ML-r2SCAN+rVV10 gives the (001) surface of PrPSe (Pnma) (remark: 4f levels left out) an ionization energy of 5.45 eV.
ML-r2SCAN meta-GGA gives the (001) surface of K2BeSiS4 (C2/c) an ionization energy of 5.00 eV.
ML-r2SCAN meta-GGA gives the SrGeAs2 (001) surface (P2_1) an ionization energy of 4.22 eV.
ML-r2SCAN+rVV10 gives the (01-12) surface of KLaZn7Te7Se2 (P-3m1) an ionization energy of 5.10 eV.
ML-r2SCAN meta-GGA predicts that the Li2BaSiS4 (100) surface (I-42m) has an ionization energy of 6.41 eV.
ML-r2SCAN+rVV10 gives the NaI (100) surface (C2/c) an ionization energy of 6.31 eV.
ML-r2SCAN+rVV10 gives the Al3FeO6 (01-12) surface (R-3c) an ionization energy of 6.07 eV.
ML-r2SCAN+rVV10 gives the AgMg2InSe4 (110) surface (Pmn2_1) an ionization energy of 6.07 eV.
ML-r2SCAN meta-GGA predicts that the (100) surface of C2H9N4O5P (P-1) has an ionization energy of 6.56 eV.
ML-r2SCAN meta-GGA predicts that the (11-20) surface of Sr3BSb3 (P63/m) has an ionization energy of 3.57 eV.
ML-r2SCAN+rVV10 predicts that the Mg4Ta2O9 (0001) surface (P-3c1) has an ionization energy of 5.70 eV.
ML-r2SCAN+rVV10 predicts that the AgIrTe2 (10-14) surface (R-3m) has an ionization energy of 4.80 eV.
ML-r2SCAN meta-GGA gives the ZnTiNb2O8 (20-1) surface (Cm) an ionization energy of 7.63 eV.
ML-r2SCAN meta-GGA predicts that the LuScAl2O6 (110) surface (Pmc2_1) has an ionization energy of 6.46 eV.
ML-r2SCAN+U gives the (11-2) surface of SrMn(AsO4)2 (C2/m) an ionization energy of 7.63 eV.
ML-r2SCAN+rVV10 predicts that the CsTlTe (100) surface (C2/m) has an ionization energy of 3.48 eV.
ML-r2SCAN meta-GGA gives the Ni2Sn3B4Sb6O21 (101) surface (P-1) an ionization energy of 5.37 eV.
ML-r2SCAN+rVV10 gives the (20-1) surface of TaOI2Cl (C2/m) an ionization energy of 6.22 eV.
ML-r2SCAN meta-GGA gives the (001) surface of NaHg2InTe4 (P-42m) an ionization energy of 5.14 eV.
ML-r2SCAN+rVV10 predicts that the Cs2KPt3IrTe6 (10-17) surface (R-3m) has an ionization energy of 3.81 eV.
ML-r2SCAN+rVV10 gives the KNaHf2Ti2N6 (2-10) surface (P1) an ionization energy of 3.78 eV.
ML-r2SCAN meta-GGA gives the Ni3AsPO8 (10-1) surface (P-1) an ionization energy of 6.50 eV.
ML-r2SCAN+rVV10 gives the Si(HPO4)2 (01-1) surface (P1) an ionization energy of 8.46 eV.
ML-r2SCAN meta-GGA gives the (20-1) surface of Na5Hf2F13 (C2/m) an ionization energy of 8.59 eV.